Neural-network predictions for materials that may not exist (not simulated directly):

Crystal; Symmetry; Case; Theory; Remark; Result
SrGeTeO6; P312; oxygen interstitial (O_i); ML-r2SCAN with HSE06 band edges; further charges may be stable; E(0/-1) - E_VBM 3.78 eV
AlP/GaAs0.375P0.625 on GaSb(001); -; -; ML-HSE06 + spin-orbit coupling; this method failed a lab check; ΔEc (second layer relative to the first layer) 0.00 eV
Cu4Bi2O; P21/m; neutral O vacancy, O-rich; ML-r2SCAN; -; ΔEf 2.85 eV
Nb31C32; Pm-3m; -; ML-r2SCAN; without LO-TO splitting; ω_max(Γ) 691 cm-1
ZnSe/In0.9375Ga0.0625As0.625P0.375 on GaP0.9375Sb0.0625(110); -; -; ML-HSE06 + spin-orbit coupling; this method failed a lab check; ΔEc (second layer relative to the first layer) -0.75 eV
film of Ho on CdS(000-1); -; -; ML-r2SCAN; -; energy per unit interface area -4.45 J m-2
GaY3O6; Cmc2_1; -; ML-r2SCAN; -; r2SCAN electronic dielectric constant 3.85
melt-quenched amorphous GeSiTe (atomic ratio Ge:Si:Te = 19:48:33); -; -; an ML model of a learned potential; -; mass per unit volume 4.29 g/cm3
(10-13)-oriented Ni2MgGe surface; P6_3/mmc; -; ML-r2SCAN; -; workfunction 4.07 eV
KTaO3/LaYO3 heterojunction grown on BaSnO3(001); -; -; an ML model of a dielectric-dependent hybrid + spin-orbit coupling; this method failed a lab check; ΔEv (first layer relative to the second layer) 0.24 eV
BaBPO5; P3121; Ba vacancy; ML-HSE06; further charges may be stable; E(+1/0) - E_VBM 0.43 eV
rocksalt dysprosium monoselenide; -; -; ML-r2SCAN; 4f levels left out; estimated electronic band gap 0.00 eV
film of Zr2Ni on diamond(100); -; -; ML-r2SCAN with HSE06 band edges; this method failed a lab check; Schottky barrier Φn 4.04 eV
BaO-terminated BaSnO3(001) (cubic perovskite structure)/Ir(001) interface; -; -; ML-r2SCAN+rVV10 with HSE06 band edges; -; Schottky barrier Φn -0.04 eV
amorphous Ca34Si26Hf24B16 oxide; -; -; ML-r2SCAN with HSE06's shift; "a learned potential made the glass; this method failed a lab check"; estimated Tauc band gap 6.09 eV
Ta2Ni4O9; P-3c1; -; ML-r2SCAN; without LO-TO splitting; ω_max(Γ) 782 cm-1
VGa3; Pcca; (210) surface; ML-r2SCAN; -; workfunction 4.36 eV
LaSrC4; P4/mmm; -; ML-r2SCAN; -; plasma frequency ωp 4.19 eV
BaPd2Si; Pmmn; -; ML-r2SCAN; -; shear modulus μ 21.7 GPa
AuNiFe2; P4/mmm; neutral nickel-site vacancy (VNi), Ni-rich conditions; ML-r2SCAN; -; ΔEf 1.46 eV
Sc2Cs3F9; Cmm2; -; ML-r2SCAN+rVV10; -; bulk modulus 30.7 GPa
C15 MgCu2(111) covered by tetragonal SnO2(110), lattice match 4; -; -; ML-r2SCAN+rVV10; this method failed a lab check; ideal work of separation 2.64 J m-2
InAs/In0.4375Al0.5625As0.3125Sb0.6875 heterojunction grown on InAs(001); -; -; ML-HSE06 + spin-orbit coupling; this method failed a lab check; ΔEc (second layer relative to the first layer) 1.10 eV
(110)-oriented AuYSrSe3 surface; Cmcm; -; ML-r2SCAN+rVV10; -; ionization potential 5.00 eV